Crystal; Symmetry; Case; Functional; Remark; Result
K2Sr4Ce4GeTeO19; R3, No. 146; migration of the Ge vacancy, ion charge: 2, path: the easiest; ML-HSE06 on a learned potential's paths; -; migration barrier 2.60 eV
InFe3Sb4; P-43m, No. 215; migration of the In interstitial, ion charge: 3, path: the easiest; ML-r²SCAN+rVV10 on a learned potential's paths; -; migration barrier 0.49 eV
Sr2Ru3O10(10-1) [C2/m]/HfN(100) [Fm-3m]; -; -; ML-r²SCAN+rVV10; this method failed a lab check; work of separation (WoS) 4.99 J/m2
LuMgAlO4; Pnma, No. 62; Lu on the Al site; ML-r²SCAN with HSE06 band edges; further charges may be stable; E(0/1-) - E_VBM 6.39 eV
crystalline Mo3Zn/amorphous ZrO2, with 2 O/nm² at the interface; -; -; ML-r²SCAN; "a learned potential made the glass; this method failed a lab check"; effective workfunction Φ_eff 4.10 eV
Hf5Sn3/Si(001) metal-semiconductor junction; -; -; ML-r²SCAN with HSE06 band edges; this method failed a lab check; Schottky barrier Φ_n 0.33 eV
C10H12HgF3N2S2; P-1, No. 2; -; ML-r²SCAN+rVV10; -; conduction-band effective mass 3.6 m₀
BaAsSe3; P21/c, No. 14; -; ML-r²SCAN+rVV10; -; m_h 1.81 m₀
Li in Pt at 850 K; -; -; ML-r²SCAN; -; free energy of grain boundary segregation 0.04 eV
Bi2O2S(110) [Pnnm] deposited on KErTe2(0001) [R-3m]; -; -; ML-r²SCAN+rVV10 with HSE06 band edges; 4f levels left out; valence-band offset (film minus the substrate) -1.43 eV
AgPd/amorphous ZrO2; -; -; ML-r²SCAN; a learned potential made the glass; work of separation W_sep without relaxation 0.76 J/m2
InGaAs (In content 75%)/MgSSe (Se content 75%) heterojunction on InP(001); -; -; ML-HSE06+SOC; this method failed a lab check; conduction-band offset (second layer minus the first layer) 1.19 eV
MnNiP; P-62m; neutral Mn vacancy, Mn-rich; ML-r²SCAN; -; ΔE_f 0.79 eV
OsO2/4H-SiC(0001) metal-semiconductor junction; -; -; ML-r²SCAN with HSE06 band edges; this method failed a lab check; Schottky barrier Φ_n 1.75 eV
amorphous HfO1.71N0.19 in contact with 1L-MoS2; -; -; ML-r²SCAN with hybrid band edges; "a learned potential made the glass; this method failed a lab check"; conduction-edge offset (insulator minus the semiconductor) 2.22 eV
Xe(110) [Fm-3m] deposited on Ga2O3(10-11) [R-3c], coincidence cell 2; -; -; ML-r²SCAN+rVV10 with HSE06 band edges; -; valence-band offset (film minus the substrate) 0.80 eV
K2Fe2O(AsO3)2; P321, No. 150; -; ML-r²SCAN+U; -; bulk modulus B 37.8 GPa
Ta4MoC4; I4/m, No. 87; -; ML-GGA-PBEsol; -; modulus of rigidity 185 GPa
BiGaO3/K0.5Na0.5Ta0.25Nb0.75O3 on NaTa0.5Sb0.5O3(001); -; -; an ML model of a dielectric-dependent hybrid+SOC; this method failed a lab check; valence-band offset (first layer minus the second layer) 0.96 eV
Sc10ZnSiAs2S6; Pmmm, No. 47; -; ML-HSE; -; predicted electronic band gap 0.00 eV
Ra3CuPtO6; C2/c, No. 15; -; ML-r²SCAN and HSE06; -; ε_inf 4.44
NbN on Ga2AsSb(110); -; -; ML-r²SCAN with HSE06 band edges; this method failed a lab check; Schottky barrier Φ_n 0.19 eV
KRb2Fe3O6; I422, No. 97; Cl at an interstitial site; an ML model of the study of a defect (r²SCAN, against HSE06's band edges); further charges may be stable; defect formation energy at mid-gap under the most favorable growth conditions 2.09 eV
Ir2Si/H-terminated diamond(111) metal-semiconductor junction; -; -; ML-r²SCAN with HSE06 band edges; this method failed a lab check; Schottky barrier Φ_n 4.78 eV